{"compound": "(11-2)-oriented OsNbO4 surface", "space_group": "#12", "method": "ML-RPBE", "adsorption energy of H by RPBE [eV]": -0.6}
{"compound": "(10-10)-oriented Zr9Zn4Ag10Pd2 surface", "space_group": "#157", "method": "an ML model of the study of adsorption in HSE06 (starting from r2SCAN+rVV10's structures)", "adsorption energy of O by HSE06 [eV]": -2.8}
{"compound": "LaNi2Al", "space_group": "R-3m", "system": "(0001) surface", "method": "ML-DFT (r2SCAN)", "adsorption energy of O by r2SCAN [eV]": -3.0}
{"compound": "La2Fe12P7", "space_group": "P-6", "system": "(10-10) surface", "method": "ML-DFT (r2SCAN)", "adsorption energy of H by r2SCAN [eV]": -0.9}
{"compound": "(110)-oriented AuNi2Al surface", "space_group": "#225", "method": "ML-RPBE", "adsorption energy of Cl by RPBE [eV]": -1.0}
{"compound": "Ca3Ag20Bi6", "space_group": "Cmc21", "system": "(041) surface", "method": "an ML model of the study of adsorption in HSE06+D4 (starting from r2SCAN's structures)", "adsorption energy of S by HSE06+D4 [eV]": -1.3}
{"compound": "AgIn3As2S2", "space_group": "P-4m2", "system": "(001) surface", "method": "ML-DFT (r2SCAN)", "adsorption energy of H by r2SCAN [eV]": 1.4}
{"compound": "NaCaAlF6·H2O", "space_group": "P21/c", "system": "(101) surface", "method": "an ML model of the study of adsorption in HSE06 (starting from r2SCAN's structures)", "adsorption energy of CO by HSE06 [eV]": -0.2}
{"compound": "(20-1)-oriented Sc6Se5S surface", "space_group": "#12", "method": "an ML model of the study of adsorption in HSE06+D4 (starting from r2SCAN+rVV10's structures)", "adsorption energy of O by HSE06+D4 [eV]": -1.4}
{"compound": "(001)-oriented Fr4Y6Zn6Ge6Te5 surface", "space_group": "#11", "method": "ML-RPBE", "adsorption energy of N by RPBE [eV]": 1.4}
{"compound": "(10-12)-oriented Ba6NiAg surface", "space_group": "#163", "method": "ML-RPBE", "adsorption energy of CH3 by RPBE [eV]": 0.5}
{"compound": "(001)-oriented CoCu4Ge surface", "space_group": "#129", "method": "ML-DFT (r2SCAN)", "adsorption energy of Cl by r2SCAN [eV]": -1.1}
{"compound": "(001)-oriented NbZr surface", "space_group": "#11", "method": "an ML model of the study of adsorption in HSE06+D4 (starting from r2SCAN+rVV10's structures)", "adsorption energy of CO by HSE06+D4 [eV]": -3.6}
{"compound": "Sr5Pt2In", "space_group": "I4/mcm", "system": "(114) surface", "method": "ML-RPBE", "adsorption energy of CH3 by RPBE [eV]": 0.5}
{"compound": "(100)-oriented Rh8AuBi2 surface", "space_group": "#12", "method": "an ML model of the study of adsorption in HSE06 (starting from r2SCAN+rVV10's structures)", "adsorption energy of S by HSE06 [eV]": -1.5}
{"compound": "(100)-oriented TiCoNi2 surface", "space_group": "#38", "method": "ML-RPBE", "adsorption energy of O by RPBE [eV]": -1.0}
{"compound": "(01-1)-oriented LaTi7O12 surface", "space_group": "#1", "method": "ML-RPBE", "adsorption energy of H by RPBE [eV]": -0.3}
{"compound": "(010)-oriented La2IrCu2 surface", "space_group": "#63", "method": "ML-RPBE", "adsorption energy of H by RPBE [eV]": -0.5}
{"compound": "(30-31)-oriented ThSi3OsRu7W surface", "space_group": "#187", "method": "ML-RPBE", "adsorption energy of H by RPBE [eV]": -0.8}
{"compound": "(10-14)-oriented IrB surface", "space_group": "#166", "method": "ML-DFT (r2SCAN)", "adsorption energy of OOH by r2SCAN [eV]": 2.7}
{"compound": "(100)-oriented Y3PdSb7 surface", "space_group": "#11", "method": "ML-RPBE", "adsorption energy of CO by RPBE [eV]": -0.6}
{"compound": "(110)-oriented NpS2Cl2 surface", "space_group": "#12", "method": "an ML model of the study of adsorption in HSE06 (starting from r2SCAN+rVV10's structures)", "adsorption energy of H by HSE06 [eV]": 0.4}
{"compound": "(110)-oriented CoZn4 surface", "space_group": "#87", "method": "ML-RPBE", "adsorption energy of H by RPBE [eV]": -0.1}
{"compound": "(11-21)-oriented Ta2Hf surface", "space_group": "#162", "method": "ML-DFT (r2SCAN)", "adsorption energy of F by r2SCAN [eV]": -2.7}